ML estimates for known or invented materials:

1. Ge3Bi2W in Immm: ML-r2SCAN+rVV10 color coordinate L* 82.7
2. W₂NiPt₃ in Pmmn, no. 59: ML-DFT (r2SCAN) color coordinate L* 81.1
3. Sc₂Zn₃Sn₃ in Pmmm, no. 47: ML-DFT (r2SCAN) color coordinate L* 85.2
4. Sc₂MgAl₉ in P-6m2, no. 187: ML-DFT (r2SCAN) color coordinate L* 86.1
5. TiVS₂ in Pmma, no. 51: ML-DFT (r2SCAN) color coordinate L* 69.1
6. HfRh₅Bi in P4/mmm, no. 123: ML-DFT (r2SCAN) color coordinate L* 80.2
7. Ca₄CuMg₁₂ in Im-3m, no. 229: ML-DFT (r2SCAN) color coordinate L* 91.8
8. BaPdBi₂ in Cmcm, no. 63: ML-r2SCAN+rVV10 color coordinate L* 73.0